Surrogate-model predictions

We ran surrogate HSE06 on the Na_i defect in the first coordination shell of the W_Hf substitutional defect in monoclinic HfO2 and found that its binding energy of the pair in charge state +1 is 0.15 eV.